Estimated by a model fitted to DFT

1. 4H-SiC, diffusion of C-site N via C vacancies, charge state 0: surrogate HSE06 migration barrier 3.69 eV
2. monoclinic HfO2 (P21/c), Lu on Hf's site next to Si on O's site: ML-predicted HSE06 binding energy (positive if they attract) (Fermi level at mid-gap) 1.01 eV